Rough figures, taken from calculations and perturbed at random

Substitutional Sc on the Hf site paired with Ti substituting for Hf at nearest-neighbour distance in polar orthorhombic HfO2 was studied in approximate HSE06, where its -1/-2 thermodynamic level (from VBM) equals 4.05 eV.
The P_N substitutional defect and substitutional Fe on the Ga site side by side in wurtzite GaN was studied in approximate HSE06, where its E_B (neutral) equals 0.29 eV.
Within approximate HSE06, the nearest-neighbour configuration of a single Sc atom replacing Hf and a single H interstitial in HfZrO4 [Pc] (an ordered alloy) is found to have an energy of the 0/-2 transition above the valence band top of 3.92 eV.
O on N's site next to interstitial H in cubic BN was studied in approximate HSE06, where its binding energy (positive if they attract) (between neutral defects) equals 3.8 eV.